Machine-learning estimates for materials that may not exist (not first-principles results):

Al12 Ga6 In1 (P4_2mc, #105) | ML-DFT-r2SCAN | interband ε2 (1.25 eV) 65
Be1 Cu7 Ge1 (Cm, #8) | ML-DFT-r2SCAN | interband ε2 (1.25 eV) 22.3